Surrogate-model predictions

At the ML-estimated r2SCAN+rVV10 level, the K2SiF6 (111) (Fm-3m)/GeSb2Te4 (0001) (R-3m) interface shows a W_sep of 0.17 J m⁻². At the ML-estimated r2SCAN+rVV10 level, the Ta2O5 (100) (C2/c)/Mg2Sn (111) (Fm-3m) interface shows a W_sep of 0.87 J m⁻². At the ML-estimated r2SCAN+rVV10 level, Bi (0001) on top of YTaO4 (010) (remark: this method failed a lab check: a work of adhesion's change between two substrates) shows a W_sep of 0.36 J m⁻². According to ML-estimated r2SCAN+rVV10, Cu (111) on top of NbN (110) (remark: this method has passed no lab check, and failed one on pairs that react) has a W_sep of 2.95 J m⁻². According to ML-estimated r2SCAN+rVV10, the NbN (10-10) (P-6m2)/NbB2 (10-11) (P6/mmm) interface has a W_sep of 2.3 J m⁻². At the ML-estimated r2SCAN+rVV10 level, P42/mnm MoO2(100) on I4/mcm W5Si3(110) shows a W_sep of 2.53 J m⁻². At the ML-estimated r2SCAN+rVV10 level, the Nb (100) (Im-3m)/PaIr3 (100) (Pm-3m) interface shows a W_sep of 5.62 J m⁻². At the ML-estimated r2SCAN+rVV10 level, the Al (100) (Fm-3m)/LiGa (110) (Fd-3m) interface shows a W_sep of 1.37 J m⁻². According to ML-estimated r2SCAN+rVV10, the Cr3C (011) (Pnma)/La (100) (Fm-3m) interface has a W_sep of 3.37 J m⁻². At the ML-estimated r2SCAN+rVV10 level, Fm-3m TbAs(100) on Cmce CoGe2(110) shows a W_sep of 2 J m⁻². At the ML-estimated r2SCAN+rVV10 level, the TiB (001) (Pnma)/Ti5Si4 (001) (P4_12_12) interface shows a W_sep of 4.72 J m⁻². At the ML-estimated r2SCAN+rVV10 level, the CuAu3 (111) (Pm-3m)/Ag (100) (Fm-3m) interface shows a W_sep of 2.32 J m⁻².